Output of a DFT surrogate for real and hypothetical materials (not simulated directly)

When amorphous Ni$_{0.76}$Ba$_{0.16}$P$_{0.08}$ is calculated with ML-DFT (r2SCAN) (remark: a learned potential made the glass; the modulus is about 15% above a fully relaxed glass's), the Young's modulus is 61 GPa.
We ran ML-r2SCAN+rVV10 on amorphous C55H14B20Ta11 at 2.093 g/cm³ (remark: a learned potential made the glass) and found that its Young's modulus is 196 GPa.